ML estimates for materials that may not exist (not first-principles results):

When the Ag₄Cu₈Te₃S₁₀O₅ (1 2 -1) surface [Pm, No. 6] is calculated with ML-r2SCAN+rVV10, the surface energy σ is 0.48 J m⁻².